Approximate values: calculated results with some random noise added.

The free energy change per solute atom on segregation from the bulk to grain boundaries that approximate r2SCAN meta-GGA assigns to vanadium in Ir at 850 K is about -0.1 eV.
The entry for the Mn impurity in Ru at T = 600 K records the approximate r2SCAN meta-GGA free energy change per solute atom on segregation from the bulk to grain boundaries as -0.36 eV.
Within approximate r2SCAN meta-GGA, the free energy change per solute atom on segregation from the bulk to grain boundaries for the Be impurity in Mo at T = 900 K comes to about -1.48 eV.
Modelling the Al impurity in Cu at T = 850 K with approximate r2SCAN meta-GGA, one finds that the free energy change per solute atom on segregation from the bulk to grain boundaries is about -0.24 eV.
With exchange and correlation described by approximate r2SCAN meta-GGA, the free energy change per solute atom on segregation from the bulk to grain boundaries for Si in W at 900 K is -1.44 eV.
Result for the As impurity in Ti at T = 900 K, approximate r2SCAN meta-GGA level, free energy change per solute atom on segregation from the bulk to grain boundaries: about -0.3 eV.
Approximate r2SCAN meta-GGA | Ta in Cu at 500 K | free energy change per solute atom on segregation from the bulk to grain boundaries | about -0.7 eV
